Estimated by a model fitted to DFT

With estimated r²SCAN+rVV10, we obtain for P63/mmc Tb(0001) on P-6m2 WN(10-10) a separation work of 3.5 J m-2.
With estimated r²SCAN+rVV10, we obtain for P-3m1 TiSe2(0001) on I4/mmm XeF2(101) (remark: this method failed a lab check: work of separation) a separation work of 0.2 J m-2.
Calculations on hexagonal Ta3AlC2(0001) deposited on cubic PtSn2(111) with estimated r²SCAN+rVV10 yield a separation work of 2.7 J m-2.
Calculations on rhombohedral InSe(0001) deposited on trigonal MgI2(0001) with estimated r²SCAN+rVV10 yield a separation work of 0.2 J m-2.
With estimated r²SCAN+rVV10, we obtain for cubic AlP(100) deposited on cubic KMnF3(100) a separation work of 1.6 J m-2.
With estimated r²SCAN+rVV10, we obtain for orthorhombic Ni3B(010) deposited on orthorhombic PdGe(101) a separation work of 3.9 J m-2.
With estimated r²SCAN+rVV10, we obtain for hexagonal ScTe(10-13) deposited on trigonal CaZn2As2(0001) (remark: this method failed a lab check: work of separation) a separation work of 1.3 J m-2.
With estimated r²SCAN+rVV10, we obtain for P6/mmm YB2(10-10) on P-62m TaN(10-10) a separation work of 4.2 J m-2.
Calculations on RuAl(110) on MgWO4(−111) (wolframite structure) with estimated r²SCAN+rVV10 (remark: this method failed a lab check: a work of adhesion's change between two substrates) yield an ideal work of separation (W_sep) of 1.2 J m-2.
Calculations on cubic TaIr3(100) deposited on tetragonal PaAs2(001) with estimated r²SCAN+rVV10 yield a separation work of 4.3 J m-2.
Calculations on Fe(110) on top of CaCO3(10−14) (calcite type) with estimated r²SCAN+rVV10 (remark: this method failed a lab check: a work of adhesion's change between two substrates) yield an ideal work of separation (W_sep) of 0.9 J m-2.
Calculations on I41/amd Mo2N(101) on Fm-3m KI(100) with estimated r²SCAN+rVV10 (remark: this method failed a lab check: work of separation) yield a separation work of 0.5 J m-2.
Calculations on cubic YSb(100) deposited on rhombohedral Ba3Nb2O8(0001) with estimated r²SCAN+rVV10 (remark: this method failed a lab check: work of separation) yield a separation work of 0.3 J m-2.
Calculations on tetragonal PdHg(101) deposited on cubic Mo3Si(100) with estimated r²SCAN+rVV10 yield a separation work of 2.8 J m-2.
Calculations on monoclinic NdS2(100) deposited on monoclinic ZrSe3(001) with estimated r²SCAN+rVV10 yield a separation work of 0.5 J m-2.
Calculations on Fe(110) on top of MoO2(100) (tugarinovite type) with estimated r²SCAN+rVV10 (remark: this method has passed no lab check, and failed one on pairs that react) yield an ideal work of separation (W_sep) of 2.6 J m-2.
With estimated r²SCAN+rVV10, we obtain for cubic MgAl2O4(111) deposited on monoclinic Ca3V2O8(11-2) a separation work of 2.1 J m-2.
Calculations on hexagonal LaCu2(0001) deposited on orthorhombic TiGe2(010) with estimated r²SCAN+rVV10 yield a separation work of 2.5 J m-2.
Calculations on P4/mmm MnPt(001) on Pm-3m Ba3SnO(110) with estimated r²SCAN+rVV10 yield a separation work of 1.2 J m-2.
With estimated r²SCAN+rVV10, we obtain for tetragonal NbPd3(001) deposited on hexagonal Cd(0001) a separation work of 2.5 J m-2.
With estimated r²SCAN+rVV10, we obtain for CuPd(110) on top of NiGe(210) (MnP type) (remark: this method has passed no lab check, and failed one on pairs that react) an ideal work of separation (W_sep) of 3 J m-2.
With estimated r²SCAN+rVV10, we obtain for hexagonal NbGe2(0001) deposited on cubic ThN(100) a separation work of 2.3 J m-2.
Calculations on Pnma IrSi(011) on R-3m Y2C(10-14) with estimated r²SCAN+rVV10 yield a separation work of 3.1 J m-2.
Calculations on Pm-3m ZrRh3(100) on P21/m HfS3(001) with estimated r²SCAN+rVV10 (remark: this method failed a lab check: work of separation) yield a separation work of 2.1 J m-2.
With estimated r²SCAN+rVV10, we obtain for rhombohedral MgPdF6(01-12) deposited on cubic K3AuO(110) a separation work of 1.2 J m-2.
Calculations on hexagonal Mg(0001) deposited on cubic HfMo2(111) with estimated r²SCAN+rVV10 yield a separation work of 3.5 J m-2.
Calculations on I4/mmm In(101) on Immm CsO(010) with estimated r²SCAN+rVV10 (remark: this method failed a lab check: work of separation) yield a separation work of 0.5 J m-2.
Calculations on cubic Ag(110) deposited on orthorhombic GdScO3(001) with estimated r²SCAN+rVV10 (remark: this method failed a lab check: work of separation) yield a separation work of 1.1 J m-2.
With estimated r²SCAN+rVV10, we obtain for P-6m2 TaN(11-20) on I4/mcm Nb5Si3(101) a separation work of 4.5 J m-2.
With estimated r²SCAN+rVV10, we obtain for TaN(11-20) [P-6m2] deposited on cubic Li(110) a separation work of 2.6 J m-2.
With estimated r²SCAN+rVV10, we obtain for orthorhombic TaNi3(010) deposited on rhombohedral Ca2Pt3O8(0001) (remark: this method failed a lab check: work of separation) a separation work of 3.3 J m-2.
Calculations on Pm-3m HoTl(100) on Pm-3m ZrRh3(100) with estimated r²SCAN+rVV10 yield a separation work of 4.5 J m-2.